These calculated values have been blurred a little, so none is exact.

The approximate HSE06 value of the binding energy E_b (energy released on pairing) for Fermi level in the middle of the gap for the (V_O–C_O) defect complex in baddeleyite (ZrO2) is about -0.32 eV.
Note that the approximate r2SCAN (VASP, relaxed) E_seg relative to the bulk for Sb for Si in plane 1 (site 4, with 2 Ni and 2 Si as neighbours) at a contact of amorphous Ni0.50Si0.50 on Si, sample 4 is about -0.88 eV.
Within the approximate HSE06 approximation, the (+5/+3) CTL above the VBM for the (La_Hf–C_O) defect complex in m-HfO2 (remark: the host may rearrange around C_O–La_Hf(+5); C_O–La_Hf(+5) may not be converged) takes the value about 2.11 eV.
Modelling Fm-3m LaS (100)/F-43m CdS (100) (remark: this method failed a lab check: a barrier's change between two metals on one substrate) with approximate r2SCAN+rVV10 with HSE06 band edges, one finds that the p-type barrier height is about 0.8 eV.
Turning to vacancy-assisted diffusion of substitutional Mo on Nb sites in bcc Nb, the approximate r2SCAN vacancy formation energy amounts to about 2.95 eV.
In this work, the segregation energy from bulk Ge for H as an interstitial at the interface of Si0.5Ge0.5 on Ge(001) (1.55×10¹⁴ per cm²) (remark: the alloy is an ordered stand-in) at the approximate r2SCAN level is -0.17 eV.
Approximate HSE06 | the (F_i–C_O) defect complex in α-quartz SiO2 (P3_221) (remark: C_O–F_i can rearrange into a lower defect) | metastable (+2/+1) CTL below the CBM | 7.3 eV
Applied to S on N's site next to Si on Al's site in wurtzite AlN (P63mc), approximate HSE06 gives the binding energy E_b (energy released on pairing) for neutral defects as 1.38 eV.
The predicted conduction band discontinuity ΔE_c (positive if higher in CdS) for F-43m CdS (110) on top of I-42d CdSiAs2 (101), using approximate r2SCAN+rVV10 with HSE06 band edges, is -0.87 eV.
The entry for interstitial Hf diffusion in zinc-blende BN (2+ charge state) records the approximate HSE06 3D migration barrier as 3.89 eV.
The predicted ΔE_seg per defect for the (10-13) grain boundary of Ru interstitially co-doped with C at site 1 and O at site 2, using approximate r2SCAN (VASP, on a learned potential's structure, cutoff ev: 450, mesh ang: 32, semicore: True), is -0.74 eV.
Modelling the (V_Si–As_Si) defect complex in c-Si with approximate r2SCAN, one finds that the lowest calculated energy vs. the NN pair (charge +1, separation 4.52 Å) is about 0.80 eV.
The valence band discontinuity ΔE_v (positive if higher in In0.0625Al0.9375P) for the Al0.9375In0.0625P/AlP0.5625As0.4375 heterojunction, coherently strained to (001)-oriented GaP, according to approximate HSE06 with spin–orbit coupling, is -0.32 eV.
Method: approximate r2SCAN; property: E_mig along [1 0 1]; structure: Co migration by the interstitial mechanism in HfO2 (P21/c, monoclinic, charge +2, unpaired electrons: 1) (remark: If the spin changes on the way, to 3 unpaired electrons, the barrier in r2SCAN could be as low as 3.10 eV; If the spin changes on the way, to 3 unpaired electrons, the barrier in HSE06 could be as low as 2.89 eV); value: 3.9 eV.
The approximate r2SCAN prediction for the E_m (3D, upper bound) of interstitial Ru diffusion in hexagonal La2O3 (1+ charge state, unpaired electrons: 1) is 2.22 eV.
